formula	symmetry	system	theory	remark	result
GeNiSe4 in bilayer form	-	-	ML-r2SCAN+rVV10	this method failed a lab check	W_sep 0.345 J/m^2
Ba4La6Pd5Pt6Sb	No. 7	-	ML-r2SCAN+rVV10	-	predicted bandgap energy 0.00 eV
HfN6Sc2Ti3 (001)	No. 107	-	ML-r2SCAN	-	γ_surf 1.41 J/m^2
bilayer Nb2Se6I	-	-	ML-r2SCAN+rVV10	this method failed a lab check	W_sep 0.294 J/m^2
zinc telluride (ZnTe)	No. 156	antisite Te on the Zn sublattice	ML-DD-RSH-CAM	further charges may be stable	transition level ε(0/-) measured from the VBM 1.54 eV
Cu6F12P	No. 148	-	ML-r2SCAN	-	predicted bandgap energy 0.00 eV
CsFSe2Th	No. 6	F diffusing interstitially, ion charge: -1, path: the easiest	ML-HSE06 on a learned potential's paths	-	migration energy 0.46 eV
bilayer ThPtTe	-	-	ML-r2SCAN+rVV10	this method failed a lab check	W_sep 0.361 J/m^2
P4mm PbTiO3(100) on I23 Bi12GeO20(110)	-	-	ML-r2SCAN+rVV10	this method failed a lab check	ideal work of separation 1.23 J/m^2
monolayer WSe2 on an Au(100) electrode	-	-	ML-r2SCAN+rVV10 with HSE06 band edges	this method failed a lab check	electron injection barrier 0.93 eV
Cs3RhH6	Fm-3m	-	ML-r2SCAN	-	E_form -0.40 eV/atom
amorphous 56.5HfO2·34.8SrO·8.7Ta2O5	-	-	ML-r2SCAN+rVV10	a learned potential made the glass	gravimetric density 7.54 g cm⁻³
amorphous Al72Si28 oxide	-	-	ML-r2SCAN with HSE06's shift	a learned potential made the glass; this method failed a lab check	predicted Eg (Tauc) 5.92 eV
OS2SeZr2	No. 9	-	ML-r2SCAN and r2SCAN+rVV10	-	static k value 20.5
Co2FeRhSe6 (01-12)	No. 146	-	ML-r2SCAN	-	adsorption energy E_ads of O at the r2SCAN level 1.57 eV
amorphous B61N23Si16 oxide	-	-	ML-r2SCAN+rVV10	a learned potential made the glass	gravimetric density 2.37 g cm⁻³